Estimates from a network trained on simulations:

We ran ML-r2SCAN on Ca2Ru3Ge (No. 166) and found that its N(E_F) is 0.551 per eV per atom.

When Ta3Ga6Mo6C4 (No. 227) is calculated with ML-r2SCAN, the N(E_F) is 0.441 per eV per atom.

We ran ML-r2SCAN on BaIr4N (P6/mmm) and found that its N(E_F) is 0.84 per eV per atom.

We ran ML-r2SCAN on Ca3La8 (No. 12) and found that its N(E_F) is 1.17 per eV per atom.

We ran ML-r2SCAN on NpMn2Si2 (No. 164) and found that its N(E_F) is 0.402 per eV per atom.

When ScTiCoRh (P4mm) is calculated with ML-r2SCAN, the N(E_F) is 0.507 per eV per atom.

When YNi2 (P6/mmm) is calculated with ML-r2SCAN, the N(E_F) is 0.493 per eV per atom.

We ran ML-r2SCAN on Ca4ZnHgTe9Se9 (No. 99) and found that its N(E_F) is 0.183 per eV per atom.

We ran ML-r2SCAN on ZrZnGa2 (No. 123) and found that its N(E_F) is 0.229 per eV per atom.

When Sr2Pt4GaGe3 (No. 115) is calculated with ML-r2SCAN, the N(E_F) is 0.490 per eV per atom.

We ran ML-r2SCAN on V12GaAl3 (No. 47) and found that its N(E_F) is 1.04 per eV per atom.

We ran ML-r2SCAN on BiCrS2 (No. 13) and found that its N(E_F) is 0.122 per eV per atom.